Output of a DFT surrogate for materials that may not exist:

amorphous phosphorus silicon oxynitride (Si/(P+Si) = 0.5, N/(N+O) = 0.12) was studied in ML-r²SCAN with HSE06's shift (remark: a learned potential made the glass; this method failed a lab check), where its predicted Tauc-plot optical bandgap equals 6.50 eV.

amorphous Sn0.54Hf0.23Si0.17W0.06O2.06 was studied in ML-r²SCAN with HSE06's shift (remark: a learned potential made the glass; this method failed a lab check), where its predicted Tauc-plot optical bandgap equals 3.60 eV.

amorphous Hf0.62Al0.16Ta0.13Zr0.09O1.98 was studied in ML-r²SCAN with HSE06's shift (remark: a learned potential made the glass; this method failed a lab check), where its predicted Tauc-plot optical bandgap equals 5.07 eV.

Within ML-r²SCAN with HSE06's shift, amorphous P0.49Hf0.45Zr0.06O2.25 (remark: a learned potential made the glass; this method failed a lab check) is found to have a predicted Tauc-plot optical bandgap of 6.04 eV.